Rough figures, taken from calculations and perturbed at random.

Approximate hybrid DFT (HSE06) puts the migration barrier E_m in the [0 0 1] direction for Na diffusing interstitially in polar orthorhombic hafnium dioxide (1+ charge state) (remark: 2 of the search's elastic bands or relaxations gave no result, which could hide a lower path) at about 1.83 eV.
Q: What is the approximate hybrid DFT (HSE06) bulk-to-interface segregation energy ΔE_seg (In₀.₅Ga₀.₅As bulk reference) for S in place of As or P at the interface of In0.5Ga0.5As on InP(001) (1.43×10¹⁴ per cm²)? A: -0.1 eV.
Our approximate hybrid DFT (HSE06) estimate of the metastable acceptor level (0/-) below E_c for a F_O-Y_Zr pair in ordered Hf₀.₅Zr₀.₅O₂ (Pc, an ordered alloy) is -0.06 eV.
For the In₀.₂₅Ga₀.₇₅N/GaN(0001) heterojunction with an interfacial C_N defect (2.85×10¹⁴ per cm²), the approximate DFT (r2SCAN) partitioning energy (bulk In₀.₂₅Ga₀.₇₅N minus bulk GaN) is -0.15 eV.
Q: What is the approximate r²SCAN (Ansatz, unrelaxed) bulk-to-site segregation energy for substitutional B on Si site 1 of plane 3, with 4 Si nearest neighbors, in sample 4 of an amorphous Ti₀.₃₃Si₀.₆₇ contact to Si? A: about -0.07 eV.
[approximate DFT (r2SCAN)] The bulk-to-interface segregation energy ΔE_seg (InP bulk reference) for substitutional Mg on the Al or In site at the In₀.₅Al₀.₅As/InP(001) heterointerface (1.43×10¹⁴ per cm²) is -0.07 eV.
Within approximate HSE06 + spin-orbit coupling, the electron injection barrier shift for Se substituting for Si at site 1, coordinated by 3 Ge and 1 Si, in an amorphous Ti₀.₅₀(Si,Ge)0.50 contact layer on Si₀.₅Ge₀.₅ (wide sample 1) comes to about -0.1 eV.
For Ge on (001)-oriented Si₀.₂₅Ge₀.₇₅ with In occupying Ge or Si lattice sites at the interface (1.59×10¹⁴ per cm²) (remark: the alloy is an ordered stand-in), the energy of segregation from the germanium interior to the interface expected from approximate DFT (r2SCAN) is 0.02 eV.
